| Crystal | Space group | Case | Theory | Remark | Result |
|---|---|---|---|---|---|
| AgMgSbSe₃ | Cm, no. 8 | - | ML-r2SCAN+rVV10 | - | hole effective mass m_p* 0.7 m_e |
| NaSbTeSe | R3m, no. 160 | - | ML-r2SCAN+rVV10 | - | K_0 36 GPa |
| scandium nickel oxide (Sc₂NiO₄) | Pnma, no. 62 | O-site vacancy | ML-r2SCAN with HSE06 band edges | further charges may be stable | E(+1/0) - E_VBM 2.8 eV |
| CoLa/amorphous HfO₂ gate stack | - | - | ML-DFT-r2SCAN | a learned potential made the glass; this method failed a lab check | WF_eff 3.3 eV |
| RuSi₄P₄ | P1, no. 1 | Pt substituting for P | ML-r2SCAN with HSE06 band edges | further charges may be stable | E(0/-1) - E_VBM 1.3 eV |
| potassium gallium chloride (KGa₅Cl₈) | P1̄, no. 2 | - | ML-r2SCAN+rVV10 | - | CBM effective mass 1.1 m_e |
| In0.8125Ga0.1875P/Al0.625Ga0.375As0.4375Sb0.5625 on In0.5Al0.5As(001) | - | - | ML-HSE06+SOC | this method failed a lab check | valence band lineup (In₀.₈₁₂₅Ga₀.₁₈₇₅P measured from Al₀.₆₂₅Ga₀.₃₇₅As₀.₄₃₇₅Sb₀.₅₆₂₅) -0.6 eV |
| Ag(111) on YF3(001) (β-YF3 structure) | - | - | ML-r2SCAN+rVV10 | this method failed a lab check | work of interfacial separation per unit area 0.5 J m⁻² |
| amorphous Zr53W28Al19 oxide | - | - | ML-r2SCAN+rVV10 | a learned potential made the glass | E-modulus 93 GPa |
| P63/mmc Ru(10-10) on P42/mnm TiO2(101) | - | - | ML-r2SCAN+rVV10 with HSE06 band edges | this method failed a lab check | n-type SBH 0.8 eV |
| Fd3̄m YPt₂(111) covered by Pm3̄m ScPd₃(100) | - | - | ML-r2SCAN+rVV10 | this method failed a lab check | interface separation energy 3.9 J m⁻² |
| La₉VBi₃Ir₅O₁₀ | P2₁/m, no. 11 | neutral Ir-site vacancy, Ir-rich | ML-DFT-r2SCAN | - | formation energy 0.2 eV |
| As₀.₅₂Sb₀.₁Se₀.₃S₀.₀₈ glass | - | - | ML-r2SCAN+D3 | a learned potential made the glass | formation energy E_f 0.0 eV per atom |
| lanthanum hafnium tantalum oxide (LaHf₂TaO₈) | Cmmm, no. 65 | - | ML-PBEsol+U, on the structure from r2SCAN+U | - | clamped-ion dielectric permittivity ε(∞) 4.8 |
| Fm3̄m CrN(100) covered by Fm3̄m Cu(111) | - | - | ML-r2SCAN+rVV10 | this method failed a lab check | interface separation energy 2.0 J m⁻² |
| BaHfN2 | P4/nmm | Nb on Hf's site | ML-r2SCAN with HSE06 band edges | further charges may be stable | E(+1/0) - E_VBM 2.2 eV |
| iron ruthenium oxide (FeRuO₄) | Cmmm, no. 65 | (110) surface | ML-DFT-r2SCAN | - | surface energy 1.1 J m⁻² |
| Pna2₁ BeSiN₂(010) covered by P4₂/n Zr₃Si(100), coincidence cell 2 | - | - | ML-r2SCAN+rVV10 | this method failed a lab check | interface separation energy 2.8 J m⁻² |
| F4̄3m GaN(110)/P3̄m1 Ba₅Ta₄O₁₅(0001) heterojunction | - | - | ML-r2SCAN+rVV10 with HSE06 band edges | - | valence band lineup (GaN measured from Ba₅Ta₄O₁₅) 1.8 eV |
| ordered YGe₀.₅Si₁.₅ | Imm2, no. 44 | - | ML-DFT-r2SCAN | - | ω_p 5.1 eV |
| Mg₃V₄As₂S₂₄ | P2₁, no. 4 | - | ML-DD-r2SCANH with spin-orbit coupling | - | estimated band gap 2.6 eV |
| InₓAl₁₋ₓAs (x = 0.9375)–ZnTe heterointerface grown on In₀.₅Al₀.₅As(001) | - | - | ML-HSE06+SOC | this method failed a lab check | valence band lineup (In₀.₉₃₇₅Al₀.₀₆₂₅As measured from ZnTe) 0.0 eV |
| Ag₂HgSiTe₂S₂ | C2, no. 5 | - | ML-DFT-r2SCAN | without LO-TO splitting | ω_max(Γ) 483 cm⁻¹ |
| AlGe2N3 | Pca21 | - | ML-r2SCAN and PBEsol+U | - | static dielectric constant 10 |